Predictions of a model fitted to DFT for materials that may not exist.

- FeSbS [P21/c, #14], substitutional P impurity at the S site: ML-r2SCAN with HSE06 band edges (remark: further charges may be stable) transition level above valence band (0/-1) 0.61 eV
- magnesium metal [Im-3m, #229], Cu in dilute solid solution: ML-DFT-r2SCAN heat of solution from its element 0.32 eV
- Y4Al2Ni4TeAs2 [I4mm]: ML-DFT-HSE06 estimated band gap 0.00 eV
- amorphous Al52Si31B17 oxynitride with 14% N: ML-r2SCAN with HSE06's shift (remark: a learned potential made the glass; this method failed a lab check) estimated Tauc gap 5.82 eV
- La(111) on AlN(10−10) (wurtzite structure): ML-r2SCAN+rVV10 (remark: this method failed a lab check) work of separation 2.29 J/m²
- amorphous Co–W–B (81 at.% Co, 7 at.% W and 12 at.% B): ML-DFT-r2SCAN (remark: a learned potential made the glass) density 9.73 g/cm³
- GeGa2Se2 [R-3m], neutral Se vacancy, Se-rich: ML-r2SCAN+D4 formation energy 3.06 eV
- Zn(10-10) contact to 1L PtSe2: ML-r2SCAN+rVV10 with HSE06 band edges (remark: this method failed a lab check) electron barrier 0.74 eV
- V2In2Co3Ag3O7F14 [R32, #155]: ML-DFT-r2SCAN estimated band gap 0.71 eV
- TiGa4Fe13Ag2Ge4 [P-4m2, #115]: ML-DFT-r2SCAN estimated band gap 0.00 eV
- HfTiO4 [I41/a], Al on Hf's site: ML-r2SCAN with HSE06 band edges (remark: further charges may be stable) transition level above valence band (0/-1) 0.87 eV
- NiP3 on diamond(110): ML-r2SCAN with HSE06 band edges (remark: this method failed a lab check) electron barrier 4.03 eV
- Sr2MgN2 [I4/mmm, #139]: ML-DFT-HSE06 estimated band gap 1.11 eV
- CuSc12Ir3 [P4/mmm, #123], Ir–Sc exchange defect, charge: 0: ML-DFT-r2SCAN energy to exchange two nearby atoms 2.18 eV
- Sc20Cu3Au5C10 [Pm, #6], neutral Cu monovacancy, Cu-rich: ML-DFT-r2SCAN formation energy 0.72 eV
- PdIn deposited on O-terminated diamond(001): ML-r2SCAN with HSE06 band edges (remark: this method failed a lab check) electron barrier 3.35 eV
- Fm-3m TiN(100) on Pn-3m Cu2O(110): ML-r2SCAN+rVV10 (remark: this method failed a lab check) work of separation 1.82 J/m²
- Cs2Ni3S4 [P63/mmc, #194], substitutional N impurity at the S site: ML-r2SCAN+rVV10 with HSE06 band edges (remark: further charges may be stable) transition level above valence band (0/-1) 1.54 eV
- AuSn(0001) deposited on NaF(100), coincidence cell 2: ML-r2SCAN+rVV10 with HSE06 band edges (remark: this method failed a lab check) electron barrier 4.00 eV
- HfRu(100) on a CeO2(111) substrate: ML-r2SCAN+rVV10 (remark: this method failed a lab check) work of separation 2.91 J/m²
- Sc6HfAs5 [Immm, #71]: ML-DFT-r2SCAN plasma frequency 2.88 eV
- tetragonal YSi2(001) on a RbTbSe2(10-14) substrate: ML-r2SCAN+rVV10 (remark: this method failed a lab check) work of separation 0.60 J/m²
- La3TaC4 [Pm-3m]: ML-DFT-r2SCAN phonon-limited resistivity at 300 K 70 μΩ cm
- Na3HfAs [Pbca, #61]: ML-DFT-r2SCAN phonon-limited resistivity at 300 K 33.1 μΩ cm
- Cr in Ta at 600 K: ML-DFT-r2SCAN free energy of segregation to grain boundaries -0.62 eV
- MoHf15Si16 [Cm, #8]: ML-DFT-r2SCAN bulk modulus 159 GPa
- FrCsNaGa3F12 [Imm2, #44]: ML-DFT-HSE06 estimated band gap 7.71 eV
- MnAu6Zn(0001) [P6/mmm, #191]: ML-DFT-r2SCAN surface energy 0.93 J/m2
- barium monoselenide [Fm-3m, #225], substitutional K impurity at the Ba site, at the chemical potential limit most favorable to the defect: ML-r2SCAN+rVV10 with HSE06 band edges (remark: further charges may be stable) formation energy with Fermi level in mid gap -0.12 eV
- YInWO6 [P42nm, #102]: ML-DFT-r2SCAN shear modulus 77 GPa
- NaBeVO4 [I-4, #82]: ML-DFT-r2SCAN estimated band gap 4.06 eV
- HfNiPd(100) [I4mm, #107]: ML-DFT-r2SCAN work function 4.22 eV